Estimates, from a fitted model

# ML-estimated fundamental band gap [eV]; ML-estimated thermal conductivity [W m⁻¹ K⁻¹]; ML-estimated volume modulus [GPa]; ML-estimated characteristic Debye temperature [kelvin]; ML-estimated average volume per atom [Å^3]
MgSc1.38Ho0.62S4 | 2.8 2.78 75 333 22.0
CuGa0.69Cr0.31O2 | 2.7 3.93 170 453 11.20
Al0.1Mg0.9Sb0.1Te0.9 | 2.5 1.60 38 206 31.7
FeBa3B3O9 | 2.6 2.78 90 382 13.18
CsCu3S1.6O0.4 | 1.7 0.59 32 193 20.9
Mn0.95Zn0.05Se | 3.0 3.52 50 219 23.6
GeHIO | 3.0 1.75 16 160 21.5
Na4CdP2 | 1.5 2.09 26 272 26.6